# Machine-learning estimates for known or invented materials (not simulated directly)

With ML-r2SCAN meta-GGA, we obtain for Ru4Ga3AlSe8 in No. 1 a polaron binding energy E_pol (electron) of 10 meV. Calculations on LaRh3C in No. 221 with ML-r2SCAN meta-GGA (remark: probably metallic, and in good metals electrons carry most of the heat) yield a glass limit of κ_lat of 0.89 W m-1 K-1. With ML-r2SCAN meta-GGA, we obtain for VTi2IrY2Al3 in No. 38 a volume-specific absorption cross-section σ_abs/V of a small sphere in H₂O (700–1350 nm) of 4.56 μm²/μm³. Calculations on Hf2AuC in No. 194 with ML-r2SCAN meta-GGA yield a predicted fundamental gap including spin–orbit effects of 0.00 eV. With ML-r2SCAN+U, we obtain for BaCu2Ni2F12 in No. 201 a predicted smallest direct gap of 1.19 eV. Calculations on Ca3TlCu3Ag6S8 in No. 12 with ML-r2SCAN meta-GGA yield a maximum phonon wavenumber of 342 cm^-1. Calculations on BeZn2Se3 in Cc with ML-r2SCAN meta-GGA yield a mean polar LO phonon energy of 36.5 meV. Calculations on Rh2Te2IBr in Cm with ML-r2SCAN+rVV10 shifted to the HSE06 gap yield an Abbe number of 6.17. With ML-r2SCAN meta-GGA, we obtain for V10Fe3Ni3 in No. 121 a Fermi-level density of states of 0.86 per eV per atom. Calculations on TaOBr2 in No. 12 with ML-r2SCAN+rVV10 yield a bulk modulus under hydrostatic loading of 31 GPa. Calculations on melt-quenched amorphous zinc tungsten tellurium oxide (W/(Zn+W+Te) = 0.09, Te/(Zn+W+Te) = 0.06) with ML-r2SCAN+rVV10 (remark: a learned potential made the glass) yield an average bond length of 1.970 Å. With ML-r2SCAN meta-GGA, we obtain for Cu2Pd10Ru3Pt10 in No. 166 a hyperbolic spectral bandwidth Δ(ħω) of 0.000 eV. With ML-r2SCAN meta-GGA, we obtain for LaPdPt3 in No. 107 an interband ε2 at 1.25 eV of 37.0. With ML-r2SCAN meta-GGA, we obtain for CaPt7Ge2 in I4/mmm a L* of 80.2. Calculations on CaSrAuGa in No. 38 with ML-r2SCAN meta-GGA yield a reflectivity at 550 nm of 55.3 %. Calculations on AcRh2O4Br in No. 123 with ML-HSE06 hybrid DFT yield a predicted smallest direct gap of 2.11 eV.